# Values estimated by a neural network for known or invented materials (not first-principles results)

ML-r²SCAN run on monoclinic manganese dioxide [C2/c], (100) slab, from the bulk band edges finished: ionization energy = 7.62 eV
ML-HSE06 run on rhombohedral sodium nitrate [R-3c], (10-14) slab, from the bulk band edges finished: ionization energy = 7.99 eV
ML-r²SCAN run on monoclinic Lu2MoO6 [C2/c], (10-1) slab, from the bulk band edges finished: ionization energy = 7.07 eV
ML-r²SCAN run on orthorhombic AlO(NO3) [Pca2_1], (010) slab, from the bulk band edges finished: ionization energy = 8.81 eV
ML-r²SCAN+rVV10 run on triclinic C16H13BrO [P-1], (10-3) slab, from the bulk band edges finished: ionization energy = 5.51 eV
ML-HSE06 run on orthorhombic AlCrS3 [Cmc2_1], (010) slab, from the bulk band edges finished: ionization energy = 7.10 eV
ML-r²SCAN+rVV10 run on KAu3S2 [P-3m1], (10-12) surface, from the bulk band edges finished: ionization energy = 5.17 eV
ML-HSE06 run on GaAlSnO5 [Cm], (010) surface, from the bulk band edges finished: ionization energy = 8.64 eV
ML-r²SCAN+rVV10 run on trigonal CrSb2O6 [P-3], (0001) slab, from the bulk band edges finished: ionization energy = 5.89 eV
ML-r²SCAN+rVV10 run on Li2PbI4 [C2/m], (20-1) surface, from the bulk band edges finished: ionization energy = 6.19 eV
ML-HSE06 run on cubic cesium hexabromopalladate(IV) [Fm-3m], (110) slab, from the bulk band edges finished: ionization energy = 7.36 eV
ML-r²SCAN+rVV10 run on monoclinic Fe2AsPSe6 [C2/m], (001) slab, from the bulk band edges finished: ionization energy = 5.13 eV
ML-r²SCAN run on orthorhombic gallium fluoride [Cmcm], (010) slab, from the bulk band edges finished: ionization energy = 11.54 eV
ML-r²SCAN run on orthorhombic lanthanum yttrium oxide [Pnma], (010) slab, from the bulk band edges finished: ionization energy = 4.11 eV
ML-HSE06 run on monoclinic Ga2S2Se [Cc], (010) slab, from the bulk band edges finished: ionization energy = 6.38 eV
ML-r²SCAN+rVV10 run on tetragonal CsAuCl3 [I4/mmm], (110) slab, from the bulk band edges finished: ionization energy = 6.19 eV